Estimated by a model fitted to DFT

formula, theory, W_sep [J/m^2]
rutile IrO2(100)/D88 Ti5Si3(10-11), ML-r2SCAN+rVV10, 5.5
F-43m ZnSe(111)A on F-43m GaAs(111)B, ML-r2SCAN+rVV10, 1.9